Estimates, from a fitted model

# ML-estimated melting point T_m [K]; ML-estimated atomic volume [Å^3]
Tl2Pd(SbS3)2 790 25
V2.73Pd1.27 1686 14.1
Te0.87WO1.13 1562 17.5
AlH9C3 304 10.1
K3Cu2ClF8 826 15.9
BAs3 1007 17.6
Fe9Ni4 1489 12.1
SmRu 1586 21